- NbO(100)/tetragonal PbTiO3(100), coincidence cell 2: ML-r²SCAN+rVV10 with HSE06 band edges (remark: this method failed a lab check) E_c − E_F at the interface 0.3 eV
- Mo2B(101)/Ga7Te10(01-12): ML-r²SCAN+rVV10 with HSE06 band edges (remark: this method failed a lab check) E_c − E_F at the interface 0.9 eV
- ZrGe(110)/InLaO2(0001) [R-3m]: ML-r²SCAN+rVV10 with HSE06 band edges (remark: this method failed a lab check) E_c − E_F at the interface 0.6 eV
- Ta2Ni(110)/CaNb2O6(110): ML-r²SCAN+rVV10 with HSE06 band edges (remark: this method failed a lab check) E_c − E_F at the interface 0.7 eV